Machine-learning estimates, not calculations

diamond cubic Si in Fd-3m, P on Si's site next to interstitial C; ML-predicted hybrid DFT (HSE06) (remark: shallow levels aren't counted); transition level above valence band (+1/0) 0.57 eV
bixbyite In2O3, Li_In–In_i complex; estimated hybrid DFT (HSE06); binding energy (positive if they attract) (Li_In(-1) + In_i(+3) → Li_In–In_i(+2)) 3.44 eV
LaAlO3 in R-3c, Ga migration by the interstitial mechanism, rhombohedral, charge +3; ML-hybrid DFT (HSE06); migration barrier 0.99 eV
monoclinic ZrO2 in P2_1/c, No. 14, Te_O–C_i complex; ML-estimated hybrid DFT (HSE06) (remark: shallow levels aren't counted); transition level above valence band (+1/0) 2.98 eV
h-BN in P63/mmc, Al on B's site next to interstitial Ni; ML-estimated hybrid DFT (HSE06); binding energy (positive if they attract) (Al_B(0) + Ni_i(-1) → Al_B–Ni_i(-1)) 1.47 eV
cuprite Cu2O in Pn-3m, No. 224, migration of the Be interstitial, q=0; ML-hybrid DFT (HSE06); migration barrier 0.83 eV
theta-Al2O3 in C2/m, F on O's site next to Zr on Al's site; surrogate hybrid DFT (HSE06); binding energy (positive if they attract) (F_O(+1) + Zr_Al(-1) → F_O–Zr_Al(0)) 1.28 eV
HfSiO4 in I4_1/amd, No. 141, B_Hf–Ge_Hf complex; ML-predicted hybrid DFT (HSE06); binding energy (positive if they attract) (B_Hf(-1) + Ge_Hf(-2) → B_Hf–Ge_Hf(-3)) 0.14 eV
SnO2 in P42/mnm, K migration by the interstitial mechanism, rutile, charge +1; ML-predicted DFT (r2SCAN); migration barrier 0.34 eV
wurtzite AlN in P6_3mc, No. 186, B_Al–Li_i complex; ML-estimated hybrid DFT (HSE06); binding energy (positive if they attract) (B_Al(+1) + Li_i(+1) → B_Al–Li_i(+2)) 0.01 eV
C in Fd-3m, O on C's site next to W on C's site; surrogate hybrid DFT (HSE06); binding energy (positive if they attract) (O_C(0) + W_C(+1) → O_C–W_C(+1)) 4.58 eV
monoclinic HfO2 in P21/c, W on Hf's site next to W on Hf's site; surrogate hybrid DFT (HSE06); binding energy (positive if they attract) (W_Hf(0) + W_Hf(+1) → W_Hf–W_Hf(+1)) 0.27 eV